Estimates from a network trained on simulations for known or invented materials (not calculations)

VZn2TcO4F8 (Pmn2_1) by ML-r2SCAN+rVV10 => formation energy per atom -2.39 eV/atom
La9Zr2Be3C4N7 (Imma) by ML-r2SCAN => estimated band gap 0.00 eV
YAu6Sn4 (P-6m2), neutral tin vacancy defect, Sn-rich by ML-r2SCAN => E_form 0.18 eV
YIr/silicon(110) stack, with Te segregated at the interface by ML-r2SCAN with HSE06 band edges (remark: this method failed a lab check) => Schottky barrier to the conduction band 0.32 eV
CuAuGa2S4 (I-4), Au(i) migration, ion charge: 2, path: the easiest by ML-HSE06 on a learned potential's paths => diffusion energy barrier 0.17 eV
Ta (Im-3m), dilute limit of Sb doping by ML-r2SCAN => E_sol relative to the pure solute element -0.46 eV
CaZrCd2Ge2N6 (Pbcm) by ML-r2SCAN => ε_s 19.9
Ba2CoWO6 (P2_1/c), (001) facet, from the bulk band edges by ML-r2SCAN+U => IP 3.46 eV